Estimates for ideal, clean interfaces

With ML-estimated r2SCAN+rVV10, we obtain for Cmcm Zr3AlN(001) on Cmc21 Cs2S3(110) (remark: this method failed a lab check: work of separation) an ideal work of separation (W_sep) of 1.58 J m-2. Calculations on WB(001) on Cs(100) with ML-estimated r2SCAN+rVV10 yield an ideal work of separation (W_sep) of 0.92 J m-2. With ML-estimated r2SCAN+rVV10, we obtain for SrTiO₃(100) on In₂Si₂O₇(110) an ideal work of separation (W_sep) of 1.43 J m-2. Calculations on Cu(111) on Al-terminated Ti₂AlN(0001) with ML-estimated r2SCAN+rVV10 (remark: this method has passed no lab check, and failed one on pairs that react) yield a separation work of 3.3 J m-2. With ML-estimated r2SCAN+rVV10, we obtain for YNi₂(111) on Ti₃Ge(110) an ideal work of separation (W_sep) of 2.92 J m-2. With ML-estimated r2SCAN+rVV10, we obtain for Pb(111) on Ti-terminated Ti₃AlC₂(0001) (remark: this method has passed no lab check, and failed one on pairs that react) a separation work of 2.69 J m-2. With ML-estimated r2SCAN+rVV10, we obtain for Cu₃Al(021) on Ta₂GaC(0001) an ideal work of separation (W_sep) of 4.18 J m-2. With ML-estimated r2SCAN+rVV10, we obtain for In(101) on VIr₃(100) an ideal work of separation (W_sep) of 3.62 J m-2. Calculations on LaRu₂(111) on PrMg(110) with ML-estimated r2SCAN+rVV10 yield an ideal work of separation (W_sep) of 2.25 J m-2. With ML-estimated r2SCAN+rVV10, we obtain for VTc(111) on KTbS₂(0001) (remark: this method failed a lab check: work of separation) an ideal work of separation (W_sep) of 0.52 J m-2. Calculations on P63/mmc C(0001) on I-42m Cu2CdSiTe4(001) with ML-estimated r2SCAN+rVV10 (remark: this method failed a lab check: work of separation) yield an ideal work of separation (W_sep) of 0.28 J m-2. With ML-estimated r2SCAN+rVV10, we obtain for Cu₂ZnSiS₄(010) on RbDyS₂(0001) an ideal work of separation (W_sep) of 0.21 J m-2.